According to ML-RPBE, a SrRhSn₂(1 1 0) slab (No. 63) has an adsorption energy of C by RPBE of 3.27 eV. At the ML-r2SCAN level, the (102) surface of CaCu2In2 (I4/mmm) shows a work function of 3.64 eV. According to ML-r²SCAN+U, FePd9O10 (C2/c) has a bulk modulus of 177 GPa. At the ML-r²SCAN+rVV10 level, the CrB-structured TaB(111)/Sn(100) interface (remark: this method failed a lab check) shows a work of separation of 2.26 J/m². At the ML-r2SCAN level, TiCo₄Zn₃ (No. 139) shows a predicted band gap of 0.00 eV. According to ML-r2SCAN, PtSn on InAs(110) has an interface energy of 0.71 J/m². At the ML-r²SCAN+rVV10 level, Mg2HgO3 (Cc) (remark: without LO-TO splitting) shows a top optical phonon of 583 cm-1. According to ML-r2SCAN, SrCa₂Sc₃ (No. 63) has a predicted band gap of 0.00 eV. At the ML-r2SCAN level, CsK(ClO₄)₂ (No. 11) shows an energy of formation of -0.76 eV/atom. At the ML-r2SCAN level, Tc₂PdPt₈ (No. 12) shows a bulk modulus of 272 GPa. At the ML-r2SCAN level, MgRu₂As₂ (No. 139) shows a bulk modulus of 131 GPa. According to ML-r²SCAN+rVV10, palmierite-type Ba₃V₂O₈(0001) covered by monoclinic Y₂MoO₆(100) (remark: this method failed a lab check) has a work of separation of 0.99 J/m².